Compound	Symmetry	Method	Remark	Result
a-Ge₉Sb₁₄Se₆₅S₁₂	-	ML-r2SCAN+D3	a learned potential made the glass	energy of formation -0.08 eV/atom
Ir3BiS6(0001)	P-31c, no. 163	ML-r2SCAN+rVV10	-	ionisation energy 3.96 eV
Rb10Te2Se5S3	Cmcm, no. 63	ML-r2SCAN+rVV10	-	estimated Eg 1.05 eV
Zr2InSnPt	P3m1	ML-r2SCAN	-	bulk modulus B 117 GPa
barium phosphorus oxynitride glass (Ba0.66P0.34O0.361N0.766)	-	ML-r2SCAN+rVV10	a learned potential made the glass	modulus of elasticity 41.5 GPa
orthorhombic Ag2SiO3(001) on top of trigonal CaMg2As2(0001)	-	ML-r2SCAN+rVV10 with HSE06 band edges	-	valence band discontinuity ΔEv (positive if higher in Ag2SiO3) -1.39 eV
CuRbO(110)	I4/mmm, no. 139	ML-PBEsol	-	ionisation energy 2.47 eV
silicon aluminum oxynitride glass (Si0.85Al0.15O1.216N0.473)	-	ML-r2SCAN+rVV10	a learned potential made the glass	formation energy E_f -2.37 eV/atom
tetragonal InGaSb2(100) [zincblende (110)]/cubic Si(111) interface	-	ML-r2SCAN+rVV10	this method failed a lab check	ideal work of separation (W_sep) 1.78 J m⁻²
Pd(001)/KMgF3(110) interface	-	ML-r2SCAN+rVV10 with HSE06 band edges	-	electron barrier height 4.01 eV
cotunnite-type BaH2(100) on top of orthorhombic MgTi2O5(001)	-	ML-r2SCAN+rVV10 with HSE06 band edges	-	valence band discontinuity ΔEv (positive if higher in BaH2) 1.92 eV
aluminum silicon scandium oxynitride glass (Al0.51Si0.35Sc0.14O1.039N0.424)	-	ML-r2SCAN	a learned potential made the glass	estimated band gap including tail states 3.21 eV